{"formula": "1L GaTe/Cr(110)", "xc": "ML-r2SCAN+rVV10", "unrelaxed work of adhesion [J/m2]": 1.34}
{"formula": "TaHfBaOx glass (Ta:Hf:Ba = 62:27:11)", "xc": "ML-r2SCAN meta-GGA", "remark": "a learned potential made the glass", "dielectric constant κ (static)": 17.6}
{"formula": "Ta(110) in contact with ThO2(110)", "xc": "ML-r2SCAN+rVV10 with HSE06 band edges", "barrier height ΦBn [eV]": 1.87}
{"formula": "AuZn/H-terminated diamond(110) contact", "xc": "ML-r2SCAN meta-GGA", "specific interfacial energy [J/m2]": -0.28}
{"formula": "cubic Co", "sg": "Im-3m, no. 229", "case": "dilute Pd impurity", "xc": "ML-r2SCAN meta-GGA", "enthalpy of solution from the pure element [eV]": 0.57}
{"formula": "rhombohedral Co3InSnS2", "sg": "R-3m, no. 166", "case": "N_S center", "xc": "ML-r2SCAN with HSE06 band edges", "remark": "further charges may be stable", "E(-/0) - E_VBM [eV]": 0.25}
{"formula": "rhombohedral RbHg3Cd3GeAs3S12", "sg": "R3, no. 146", "xc": "ML-r2SCAN meta-GGA", "ε_elec from r2SCAN": 6.07}
{"formula": "cubic Zr4Pd2N", "sg": "Fd-3m, no. 227", "case": "(310)-oriented surface", "xc": "ML-r2SCAN meta-GGA", "surface energy [J/m2]": 2.06}